Every entry in this file is a machine-learned estimate of what the listed functional would return, not a calculated or measured result. Some random noise has been added.

Surrogate r2SCAN | the Ca(111)/Al-ended Ti2AlC(0001) (211 MAX structure) boundary decorated with Mg at a coverage of 0.57 ML (remark: not checked against measurements) | relaxed work of separation | 1.2 J/m2
We report the surrogate r2SCAN relaxed work of separation for the Ni(111)-on-MgGa2O4(001) (spinel structure) interface carrying B at a coverage of 1/4 ML (remark: not checked against measurements) as 1.65 J/m².
For Ga(010) on BeO(11-20) (wurtzite structure) with 0.75 ML of O between them (remark: not checked against measurements), the surrogate r2SCAN work of separation (relaxed, with the impurity staying on whichever surface gives the lower energy) is about 1.05 J/m².
This section concerns an overlayer of Pt3Sn(111) on thortveitite-type Y2Si2O7(110) with H at an areal density of 7.6 nm^-2 at the buried interface (remark: not checked against measurements), whose relaxed separation work (lower of the values for leaving the impurity on the film or on the substrate) in surrogate r2SCAN is about 0.41 J/m².
Within the surrogate r2SCAN approximation, the relaxed interfacial work of separation for an interface holding F at a dose of 1.2e15 cm^-2 between Ir(111) and baddeleyite-type ZrO2(001) (remark: not checked against measurements) takes the value 1.2 J/m2.
For the Mg(0001)/rock salt-type TiC(001) boundary decorated with O at 11.7 atoms per nm² (remark: this method has passed no lab check, and failed one on pairs that react), the surrogate r2SCAN+rVV10 relaxed interfacial work of separation is 0.59 J/m2.
[surrogate r2SCAN+rVV10] The relaxed work of adhesion for a film of Sb(0001) on Mo-ended A15-type Mo3Si(001) with 7.4e14 atoms/cm² of O at the interface (remark: this method has passed no lab check, and failed one on pairs that react) is 1.41 J/m2.
Turning to the interface between NiAl(110) and FeB-type ZrSi(111) containing Mn at an areal density of 13.0 nm^-2 (remark: this method has passed no lab check, and failed one on pairs that react), the surrogate r2SCAN+rVV10 work of separation (relaxed separated slabs minus the joined interface, per unit area, with the impurity on its preferred side) amounts to about 3.74 J/m2.
The surrogate r2SCAN+rVV10 prediction for the relaxed work of separation (cost per unit area of detaching the film, with the impurity on the more favourable face) of SrF2(110) (fluorite structure) coated with Ir(111), with B at a dose of 8.5e14 cm^-2 at the boundary (remark: this method failed a lab check: a work of adhesion's change between two substrates) is 1.4 J/m2.
Evaluating the interfacial work of separation for the Pt(001)/β-silicon nitride-type Si3N4(0001) interface with Cl at a coverage of 0.80 ML (remark: not checked against measurements) with surrogate r2SCAN gives about 1.0 J/m².
For the relaxed film-substrate work of separation of Ta-ended aluminium diboride-type TaB2(0001) covered first with 11.4 atoms of B per square nanometre and then with Cu(001) (remark: not checked against measurements), surrogate r2SCAN yields 4.0 J/m2.
The surrogate r2SCAN value of the relaxed adhesion energy (work per area to split the interface, minimized over which surface keeps the impurity) for Sn(100) on YF3(010) (β-YF3 structure) with 4.5e14 atoms/cm² of C between them (remark: not checked against measurements) is 0.0 J/m².
With the surrogate r2SCAN+rVV10 functional, the work of separation (relaxed separated slabs minus the joined interface, per unit area, with the impurity on its preferred side) for the In(101)-on-MnP-type NiSi(011) interface carrying B at a dose of 6.0e14 cm^-2 (remark: this method has passed no lab check, and failed one on pairs that react) works out to about 1.18 J/m2.
The surrogate r2SCAN+rVV10 functional places the relaxed interfacial work of separation for Rh(111)/Ti-ended 312 MAX-type Ti3SiC2(0001) with 3.5e14 atoms/cm² of C between film and substrate (remark: this method has passed no lab check, and failed one on pairs that react) at 6.0 J/m2.
For reference, the surrogate r2SCAN+rVV10 relaxed film-substrate work of separation for the Ce(001)/Ta2C(01-12) (anti-CdI2 structure) boundary decorated with F at an areal density of 4.4 nm^-2 (remark: this method has passed no lab check, and failed one on pairs that react) is 2.8 J/m².
Within the surrogate r2SCAN approximation, the interfacial work of separation for Cu(001) bonded to ζ-Fe2N-type V2C(111) with an amount of C equivalent to 0.64 ML in between (remark: not checked against measurements) takes the value about 2.07 J/m2.
